## BaMnGaF7 in C2/c
ML-r2SCAN+U results
highest spin moment in any atom-centred sphere: 4.28 Bohr magnetons

## MoFeIrSi in I-4m2
ML-r²SCAN results
imaginary part of the interband dielectric function at 5 eV: 11.7

## Si3Te4 in C2/m
ML-r2SCAN+rVV10 results
L* value: 72.9

## SrPd5Au2 in I4/mmm
ML-r²SCAN results
elastic stiffness C11: 181 GPa

## Zn3Fe3Ir in P63/m
ML-r²SCAN results
Fermi-level density of states g(EF) in the presence of SOC: 0.475 per eV per atom

## BaCd2(CO3)2F2 in Cmcm
ML-r²SCAN results
arithmetic mean of the phonon frequencies: 452 1/cm

## BaPu(PO4)2 in C2/m
ML-r2SCAN+U results
predicted minimum direct band gap: 1.89 eV

## Na2LiAlP2 in Cmce
ML-HSE06 results
predicted Eg (with SOC): 2.50 eV

## LiAlSiGeN4 in P-1
ML-r²SCAN results
tensile modulus: 279 GPa

## Ca3Ag4In2 in C2/m
ML-r²SCAN results
reflectance dip wavelength: 668 nm

## GdIr2In in Fm-3m
ML-r²SCAN results
mean atomic volume: 18.6 Å^3/atom

## B glass (density 3.534 g/cm³)
ML-r2SCAN+rVV10 results
remark: a learned potential made the glass; the potential biases the coordination
mean coordination number: 5.8